Estimated by a model fitted to DFT

Calculations on Pm-3m SrTl(110) on I-42d ZnGeAs2(110) with ML-estimated r2SCAN+rVV10 (remark: this method failed a lab check: work of separation) yield a work of separation of 1.45 J/m². Calculations on P4/mmm iron palladium (101) grown on P21/m zirconium tritelluride (10-1) with ML-estimated r2SCAN+rVV10 yield a work of separation of 1.61 J/m². Calculations on Pm-3m TbMg(110) grown on Pm-3m ruthenium aluminide (110) with ML-estimated r2SCAN+rVV10 yield a work of separation of 3.25 J/m². Calculations on Pd(111) on TaSi2(0001) (C40 structure) with ML-estimated r2SCAN+rVV10 (remark: this method has passed no lab check, and failed one on pairs that react) yield a work of separation of 4.5 J/m². With ML-estimated r2SCAN+rVV10, we obtain for Fm-3m ytterbium(111) grown on Pm-3m ruthenium aluminide (110) a work of separation of 2.77 J/m². With ML-estimated r2SCAN+rVV10, we obtain for Pm-3n niobium-tin(110) grown on P2/c indium niobate (110) (remark: this method failed a lab check: work of separation) a work of separation of 2.9 J/m². With ML-estimated r2SCAN+rVV10, we obtain for P63/mmc rhodium monotelluride (10-10) grown on Fm-3m tantalum nitride (100) a work of separation of 1.27 J/m². Calculations on Fm-3m thorium monophosphide (100) grown on Fm-3m Co2MnSn(100) with ML-estimated r2SCAN+rVV10 yield a work of separation of 3.48 J/m². Calculations on Fm-3m rhodium(110) grown on Fm-3m calcium telluride (100) with ML-estimated r2SCAN+rVV10 (remark: this method failed a lab check: work of separation) yield a work of separation of 1.74 J/m². Calculations on I4/mcm Ta2Ni(101) grown on Fm-3m gold(111) with ML-estimated r2SCAN+rVV10 yield a work of separation of 3.97 J/m². Calculations on P-6m2 tungsten carbide (10-10) grown on P-3m1 CaMg2Sb2(10-11) with ML-estimated r2SCAN+rVV10 (remark: this method failed a lab check: work of separation) yield a work of separation of 1.23 J/m². With ML-estimated r2SCAN+rVV10, we obtain for Cmcm titanium disilicide (001) grown on Pnma lanthanum lutetium oxide (100) (remark: this method failed a lab check: work of separation) a work of separation of 1.65 J/m².